Estimated by a model fitted to DFT

{"compound": "P42/mnm TaO2(100) on I41/amd TiO2(101)", "method": "ML-estimated r²SCAN+rVV10", "remark": "this method failed a lab check: work of separation", "work of separation [J/m²]": 1.6}
{"compound": "Sr-terminated SrSnO3(010)–Co(0001) interface", "method": "ML-estimated r²SCAN+rVV10", "remark": "this method failed a lab check: a work of adhesion's change between two substrates", "work of separation [J/m²]": 1.1}
{"compound": "R-3m TlBiS2(0001) on R-3m NaTmS2(0001)", "method": "ML-estimated r²SCAN+rVV10", "work of separation [J/m²]": 0.9}
{"compound": "Fm-3m HgPo(110) on C2/m SrBi2O4(100)", "method": "ML-estimated r²SCAN+rVV10", "remark": "this method failed a lab check: work of separation", "work of separation [J/m²]": 0.4}
{"compound": "tetragonal Hf3Ge(110)/rhombohedral LaAlO3(11-20)", "method": "ML-estimated r²SCAN+rVV10", "remark": "this method failed a lab check: work of separation", "work of separation [J/m²]": 2.3}
{"compound": "P63/mcm Zr5Si3(0001) on C2/m TaAs2(20-1)", "method": "ML-estimated r²SCAN+rVV10", "work of separation [J/m²]": 2.8}
{"compound": "I-42d CuPN2(101) on P42/mnm ZnSb2O6(100)", "method": "ML-estimated r²SCAN+rVV10", "work of separation [J/m²]": 1.3}
{"compound": "cubic Mg2Ge(110)/chalcopyrite AgGaTe2(110)", "method": "ML-estimated r²SCAN+rVV10", "work of separation [J/m²]": 1.4}
{"compound": "cubic ScPd3(110)/tetragonal NbTe4(110)", "method": "ML-estimated r²SCAN+rVV10", "work of separation [J/m²]": 2.2}
{"compound": "Cc Cu2GeS3(010) on F-43m AlSb(110)", "method": "ML-estimated r²SCAN+rVV10", "work of separation [J/m²]": 0.8}
{"compound": "hexagonal GaN(10-10)/cubic KCl(100)", "method": "ML-estimated r²SCAN+rVV10", "work of separation [J/m²]": 0.4}
{"compound": "orthorhombic TiSi(001)/hexagonal Tm(10-11)", "method": "ML-estimated r²SCAN+rVV10", "work of separation [J/m²]": 3.1}
{"compound": "tetragonal YB4(001)/Chevrel-phase Mo3Te4(10-11)", "method": "ML-estimated r²SCAN+rVV10", "work of separation [J/m²]": 2}
{"compound": "cubic AlSb(110)/γ-Sr2GeSe4(010)", "method": "ML-estimated r²SCAN+rVV10", "work of separation [J/m²]": 0.8}
{"compound": "rhombohedral BiAlO3(11-20)/α-SrTa2O6(100)", "method": "ML-estimated r²SCAN+rVV10", "work of separation [J/m²]": 2.5}
{"compound": "orthorhombic Mo2C(101)/rhombohedral KTbS2(0001)", "method": "ML-estimated r²SCAN+rVV10", "remark": "this method failed a lab check: work of separation", "work of separation [J/m²]": 0.8}
{"compound": "orthorhombic YSi(001)/hexagonal Co(0001)", "method": "ML-estimated r²SCAN+rVV10", "work of separation [J/m²]": 2.8}
{"compound": "bcc Li(100)/tetragonal Nb3Si2(100)", "method": "ML-estimated r²SCAN+rVV10", "work of separation [J/m²]": 2.3}
{"compound": "NiAs-type RhTe(10-11)/monoclinic Ta2Se3(10-1)", "method": "ML-estimated r²SCAN+rVV10", "work of separation [J/m²]": 0.7}
{"compound": "I4/mmm TaNi2(110) on P6/mmm TaB2(10-11)", "method": "ML-estimated r²SCAN+rVV10", "work of separation [J/m²]": 4.2}
{"compound": "orthorhombic CaTi2O4(021)/monoclinic Sb2AsS2(20-1)", "method": "ML-estimated r²SCAN+rVV10", "remark": "this method failed a lab check: work of separation", "work of separation [J/m²]": 1.7}
{"compound": "β-W(110)/D022 NbGa3(101)", "method": "ML-estimated r²SCAN+rVV10", "work of separation [J/m²]": 4.9}
{"compound": "rhombohedral Bi4Se3(0001)/cubic BeSe(100)", "method": "ML-estimated r²SCAN+rVV10", "remark": "this method failed a lab check: work of separation", "work of separation [J/m²]": 0.3}
{"compound": "Sn-terminated Ti2SnC(0001)–Ti(0001) interface", "method": "ML-estimated r²SCAN+rVV10", "remark": "this method has passed no lab check, and failed one on pairs that react", "work of separation [J/m²]": 3.6}